These calculated values have been blurred a little, so none is exact

3C-SiC, boron-phosphorus pair (B_{Si}–P_{Si})
functional: approximate HSE06
binding energy (positive if they attract) (Fermi level at mid-gap): 0.97 eV

alpha-SnO in P4/nmm, tetragonal, nitrogen-yttrium pair (N_{O}–Y_{Sn})
functional: approximate HSE06
remark: N_O–Y_Sn(0) has rearranged away from the named sites
binding energy (positive if they attract) (between neutral defects): 0.74 eV

monoclinic HfO2, tin-vacancy pair (Sn_{Hf}–V_{O})
functional: approximate HSE06
binding energy (positive if they attract) (between neutral defects): 2.02 eV

HfZrO4 in Pc, monoclinic, carbon-silicon pair (C_{O}–Si_{Hf}), alloy in an ordered configuration
functional: approximate HSE06
binding energy (positive if they attract) (C_O(+2) + Si_Hf(0) → C_O–Si_Hf(+2)): 2.56 eV

α-Al2O3 in R-3c, C on O's site next to Ga on Al's site
functional: approximate HSE06
remark: C_O–Ga_Al(+6) may not be converged; C_O(+6) may not be converged
binding energy (positive if they attract) (C_O(+6) + Ga_Al(0) → C_O–Ga_Al(+6)): 0.27 eV

h-BN, oxygen-oxygen pair (O_{N}–O_{N})
functional: approximate HSE06
binding energy (positive if they attract) (O_N(-1) + O_N(0) → O_N–O_N(-1)): 2.6 eV

hexagonal La2O3 in P-3m1, vacancy of O next to a vacancy of O
functional: approximate HSE06
binding energy (positive if they attract) (v_O(+1) + v_O(+1) → v_O–v_O(+2)): -0.26 eV

zinc-blende GaAs in F-43m, In on Ga's site next to Si on As's site
functional: approximate HSE06
remark: In_Ga–Si_As(0) may not be converged
binding energy (positive if they attract) (between neutral defects): -0.31 eV

GaP in F-43m, Al migration by the interstitial mechanism, zinc-blende, charge +1
functional: approximate HSE06
migration barrier (in all three dimensions): 1.6 eV

2H-WS2 in P63/mmc, N on S's site next to a vacancy of S
functional: approximate HSE06
remark: N_S–v_S(-2) has its parts in two layers
transition level below conduction band (-1/-2): 0.24 eV

fluorite-type CoSi2, migration of the Zr_{Co}–V_{Co} pair
functional: approximate r²SCAN
migration barrier (in all three dimensions): 1.63 eV

tetragonal SrTiO3, migration of the chlorine interstitial, q=+1
functional: approximate r²SCAN
migration barrier (in all three dimensions): 1.47 eV

monoclinic ZrO2 in P21/c, monoclinic, niobium-oxygen pair (Nb_{Zr}–O_{i})
functional: approximate HSE06
remark: Nb_Zr–O_i(-3) is lower with its parts further apart; the host may rearrange around Nb_Zr–O_i(-3)
binding energy (positive if they attract) (Nb_Zr(-1) + O_i(-2) → Nb_Zr–O_i(-3)): -0.27 eV

β-Ga2O3, fluorine-zinc pair (F_{O}–Zn_{Ga})
functional: approximate HSE06
binding energy (positive if they attract) (Fermi level at the conduction band's bottom): 0.92 eV

α-quartz SiO2, carbon-sodium pair (C_{O}–Na_{i})
functional: approximate HSE06
remark: C_O–Na_i(+1) is lower with its parts further apart
transition level above valence band (+1/0): 3.22 eV

wurtzite ZnO in P63mc, N on O's site next to N on O's site
functional: approximate HSE06
transition level above valence band (+2/-1): 1.56 eV

zinc-blende InP in F-43m, O on P's site next to Se on P's site
functional: approximate HSE06
binding energy (positive if they attract) (Fermi level at the valence band's top): -0.13 eV

C in Fd-3m, cubic, oxygen-tin pair (O_{C}–Sn_{C})
functional: approximate HSE06
binding energy (positive if they attract) (O_C(+2) + Sn_C(0) → O_C–Sn_C(+2)): 3.13 eV

rhombohedral LaAlO3, migration of the ruthenium interstitial, q=+1, unpaired electrons: 1
functional: approximate HSE06
migration barrier (in all three dimensions): 2.41 eV

GaN, arsenic-nitrogen pair (As_{N}–N_{i})
functional: approximate HSE06
remark: As_N–N_i(-1) is lower with its parts further apart
binding energy (positive if they attract) (As_N(0) + N_i(-1) → As_N–N_i(-1)): -0.74 eV

Si, aluminum-hydrogen pair (Al_{Si}–H_{i})
functional: approximate HSE06
binding energy (positive if they attract) (Fermi level at the valence band's top): 0.79 eV

Au in Fm-3m, Ga migration by the vacancy mechanism, fcc, on Au's site, paired with a vacancy of Au
functional: approximate r²SCAN
migration barrier (in all three dimensions): 0.35 eV

hafnon (HfSiO4), nitrogen-phosphorus pair (N_{O}–P_{Si})
functional: approximate HSE06
binding energy (positive if they attract) (N_O(-1) + P_Si(+1) → N_O–P_Si(0)): 0.74 eV

hexagonal GeO2, yttrium-hydrogen pair (Y_{Ge}–H_{i})
functional: approximate HSE06
remark: the host may rearrange around Y_Ge–H_i(+2)
transition level above valence band (+2/+1): 0.62 eV